Estimated by a model fitted to DFT

[ML-predicted r²SCAN+rVV10] I4/m Ti5Se4(110) on P4/mbm Ta3B2(100): work of interfacial separation = 2.16 J/m^2
[ML-predicted r²SCAN+rVV10] tetragonal MgTa₂O₆ (100) on top of rhombohedral RbLaSe₂ (10-14): work of interfacial separation = 0.75 J/m^2
[ML-predicted r²SCAN+rVV10] tetragonal Ti₅Te₄ (110) on top of cubic Li₂O (111) (remark: this method failed a lab check: work of separation): work of interfacial separation = 0.29 J/m^2
[ML-predicted r²SCAN+rVV10] I-42m Cu2CdGeTe4(001) on Cmce Ba5Sb4(201): work of interfacial separation = 0.99 J/m^2
[ML-predicted r²SCAN+rVV10] W (110) (Im-3m) on top of rhombohedral CaSnF₆ (01-12) (remark: this method failed a lab check: work of separation): work of interfacial separation = 0.67 J/m^2
[ML-predicted r²SCAN+rVV10] hexagonal Ti₃SiC₂ (10-12) on top of cubic PdAs₂ (100): work of interfacial separation = 2.09 J/m^2
[ML-predicted r²SCAN+rVV10] hexagonal NbN (10-11) on top of cubic SrPd₂ (110): work of interfacial separation = 2.89 J/m^2
[ML-predicted r²SCAN+rVV10] I4/mmm Y2BiO2(101) on Cmcm ScGe(010): work of interfacial separation = 1.51 J/m^2
[ML-predicted r²SCAN+rVV10] P-3m1 PtSe2(0001) on P4/nmm BaHBr(001) (remark: this method failed a lab check: work of separation): work of interfacial separation = 0.29 J/m^2
[ML-predicted r²SCAN+rVV10] Fm-3m NaI(100) on Pnnm CaBr2(010): work of interfacial separation = 0.28 J/m^2
[ML-predicted r²SCAN+rVV10] Ni (111)/Sc₂Si₂O₇ (110) interface (remark: this method failed a lab check: a work of adhesion's change between two substrates): work of separation (WoS) = 1.06 J/m^2
[ML-predicted r²SCAN+rVV10] P63/mmc La(0001) on Pm-3n Mo3Si(100): work of interfacial separation = 3.16 J/m^2
[ML-predicted r²SCAN+rVV10] hexagonal Ru (10-10) on top of orthorhombic Ag₅SbS₄ (010) (remark: this method failed a lab check: work of separation): work of interfacial separation = 2.76 J/m^2
[ML-predicted r²SCAN+rVV10] Fm-3m HfN(100) on Pm-3m ThTe(110): work of interfacial separation = 1.5 J/m^2
[ML-predicted r²SCAN+rVV10] cubic VN (100) on top of cubic UO₃ (100) (remark: this method failed a lab check: work of separation): work of interfacial separation = 0.92 J/m^2
[ML-predicted r²SCAN+rVV10] tetragonal IrO₂ (101) on top of tetragonal Zr₂Ni (110): work of interfacial separation = 6.38 J/m^2
[ML-predicted r²SCAN+rVV10] tetragonal TaTe₄ (100) on top of cubic K₂SnCl₆ (110) (remark: this method failed a lab check: work of separation): work of interfacial separation = 0.18 J/m^2
[ML-predicted r²SCAN+rVV10] tetragonal Pt₂Si (101) on top of tetragonal Zr₂Si (211): work of interfacial separation = 3.4 J/m^2
[ML-predicted r²SCAN+rVV10] P4/mbm KAlF4(001) on P63/mmc LiNbO2(0001): work of interfacial separation = 1.08 J/m^2
[ML-predicted r²SCAN+rVV10] Im-3m Mo(100) on Pm-3m TiRu(111): work of interfacial separation = 4.88 J/m^2
[ML-predicted r²SCAN+rVV10] cubic LaTe (100) on top of cubic Ni (110): work of interfacial separation = 2.45 J/m^2
[ML-predicted r²SCAN+rVV10] cubic AuZn (110) on top of hexagonal TiB₂ (10-12): work of interfacial separation = 2.86 J/m^2
[ML-predicted r²SCAN+rVV10] tetragonal MnPt (110) on top of cubic LaMg₃ (110): work of interfacial separation = 2.95 J/m^2
[ML-predicted r²SCAN+rVV10] P-3m1 ZrTe2(0001) on Pm-3m CsPbCl3(100) (remark: this method failed a lab check: work of separation): work of interfacial separation = 0.25 J/m^2
[ML-predicted r²SCAN+rVV10] hexagonal Mn₅Ge₃ (10-10) on top of hexagonal CdSe (11-20) (remark: this method failed a lab check: work of separation): work of interfacial separation = 0.9 J/m^2
[ML-predicted r²SCAN+rVV10] Fe (110)/N-terminated Ti₃AlN (001) interface (remark: this method has passed no lab check, and failed one on pairs that react): work of separation (WoS) = 3.67 J/m^2
[ML-predicted r²SCAN+rVV10] cubic LaAlO₃ (110) on top of monoclinic ZrSe₃ (001): work of interfacial separation = 0.47 J/m^2
[ML-predicted r²SCAN+rVV10] Fm-3m Cs2TeBr6(100) on I41/amd In2S3(001): work of interfacial separation = 0.26 J/m^2
[ML-predicted r²SCAN+rVV10] Ca(001) on MoSi2(101) (molybdenum disilicide structure) (remark: this method has passed no lab check, and failed one on pairs that react): work of separation (WoS) = 2.23 J/m^2
[ML-predicted r²SCAN+rVV10] tetragonal WSi₂ (001) on top of cubic ScRh₃ (100): work of interfacial separation = 5.63 J/m^2
[ML-predicted r²SCAN+rVV10] cubic LuRh₂ (100) on top of cubic ZrMo₂ (100): work of interfacial separation = 5.71 J/m^2
[ML-predicted r²SCAN+rVV10] Pnma Cr3C(011) on Fd-3m HfW2(110): work of interfacial separation = 6.74 J/m^2